Surrogate-model predictions

formula	space group	system	functional	remark	result
monoclinic IGZO (InGaZnO4)	#10	H_{i}-Na_{In} complex, atomically ordered alloy	ML-HSE06	shallow levels aren't counted	E_CBM - E(0/1-) 2.39 eV
cubic yttrium oxide	-	P_{O}-Hf_{Y} complex	ML-HSE06	shallow levels aren't counted	E_CBM - E(1-/2-) 0.07 eV
zinc blende boron arsenide	-	V_{B}-Ti_{B} complex	surrogate HSE06	shallow levels aren't counted	E_CBM - E(1-/2-) 0.71 eV
c-indium oxide	-	O_{i}-Nb_{In} complex	estimated HSE06	shallow levels aren't counted	E_CBM - E(2+/0) 0.97 eV
α-alumina	#167	Si_{Al}-Se_{O} complex	ML-predicted HSE06	shallow levels aren't counted	E_CBM - E(1-/2-) 0.43 eV
cuprite cuprous oxide	-	In_{Cu}-C_{O} complex	surrogate HSE06	shallow levels aren't counted	E_CBM - E(0/1-) 0.55 eV
3C-SiC	F-43m	B on C's site next to Ni on C's site	ML-HSE06	shallow levels aren't counted	E_CBM - E(2+/1+) 1.97 eV
low quartz (silica)	-	K_{i}-As_{Si} complex	ML-HSE06	shallow levels aren't counted	E_CBM - E(1+/0) 4.76 eV
rutile tin dioxide	#136	H_{i}-Ti_{Sn} complex	ML-predicted HSE06	shallow levels aren't counted	E_CBM - E(2+/1+) 2.8 eV
MgO	Fm-3m	Zr on Mg's site next to interstitial Fe	ML-predicted HSE06	shallow levels aren't counted	E_CBM - E(2+/1+) 2.06 eV
β-gallium oxide	-	Si_{Ga}-Fe_{Ga} complex	estimated HSE06	shallow levels aren't counted	E_CBM - E(1+/0) 0.84 eV
ceria (CeO2)	Fm-3m	Sc on Ce's site next to interstitial Be	surrogate HSE06	shallow levels aren't counted	E_CBM - E(1+/0) 0.18 eV
wurtzite BeO	P63mc	Ba on Be's site next to a vacancy of O	estimated HSE06	shallow levels aren't counted	E_CBM - E(2+/1+) 5.15 eV
diamond cubic silicon	-	Fe_{i}-Cl_{i} complex	ML-estimated HSE06	shallow levels aren't counted	E_CBM - E(1+/0) 0.16 eV
zinc blende aluminum arsenide	#216	Si_{Al}-Fe_{Al} complex	surrogate HSE06	shallow levels aren't counted	E_CBM - E(1+/0) 1.44 eV
monoclinic HfO2	P21/c	Lu on Hf's site next to Sn on Hf's site	ML-predicted HSE06	shallow levels aren't counted	E_CBM - E(0/1-) 5.11 eV
monoclinic ZrO2	P21/c	Li on Zr's site next to interstitial H	surrogate HSE06	shallow levels aren't counted	E_CBM - E(0/2-) 3.71 eV
hexagonal gallium nitride	-	N_{i}-Li_{Ga} complex	surrogate HSE06	shallow levels aren't counted	E_CBM - E(1+/0) 1.81 eV
zinc blende boron nitride	-	Na_{B}-Lu_{B} complex	estimated HSE06	shallow levels aren't counted	E_CBM - E(2+/1+) 5.49 eV
rutile germanium dioxide	-	Mn_{i}-Li_{Ge} complex	ML-HSE06	shallow levels aren't counted	E_CBM - E(1-/2-) 0 eV
anatase (titanium dioxide)	-	Na_{i}-Si_{O} complex	estimated HSE06	shallow levels aren't counted	E_CBM - E(1+/1-) 0.53 eV
zinc blende gallium arsenide	-	Ga_{i}-Ca_{Ga} complex	ML-predicted HSE06	shallow levels aren't counted	E_CBM - E(2+/0) 0.48 eV
zinc-blende GaP	F-43m	Zr on Ga's site next to interstitial K	ML-predicted HSE06	shallow levels aren't counted	E_CBM - E(2+/1+) 0.79 eV
monoclinic HZO (HfZrO4)	#7	Ta_{Hf}-Re_{Zr} complex, atomically ordered alloy	ML-HSE06	shallow levels aren't counted	E_CBM - E(2+/1+) 2.08 eV
2H-molybdenum disulfide	#194	Si_{S}-Nb_{Mo} complex	ML-predicted HSE06	shallow levels aren't counted	E_CBM - E(1-/2-) 0.17 eV
HfSiO4	I41/amd	Ag on Hf's site next to Al on Si's site	ML-estimated HSE06	shallow levels aren't counted	E_CBM - E(3-/4-) 4.5 eV
wurtzite aluminum nitride	#186	H_{i}-Cl_{N} complex	ML-predicted HSE06	shallow levels aren't counted	E_CBM - E(3+/1+) 3.66 eV
wurtzite ZnO	P63mc	S on O's site next to interstitial Co	ML-HSE06	shallow levels aren't counted	E_CBM - E(3+/2+) 2.22 eV
hexagonal lanthanum oxide	-	W_{La}-Sr_{La} complex	surrogate HSE06	shallow levels aren't counted	E_CBM - E(3-/4-) 0.36 eV
β-silicon nitride	-	V_{N}-Te_{N} complex	ML-estimated HSE06	shallow levels aren't counted	E_CBM - E(1-/2-) 1.2 eV
C	Fd-3m	Ga on C's site next to Ga on C's site	surrogate HSE06	shallow levels aren't counted	E_CBM - E(1+/0) 4.64 eV